ML estimates for materials that may not exist (not first-principles results)

formula, functional, remark, electron barrier from the first layer into the second [eV]
junction between ZnTe and InxAl1−xAs (x = 0.5625) on a (110) GaSb substrate, ML-HSE06+SOC, this method failed a lab check, -1.18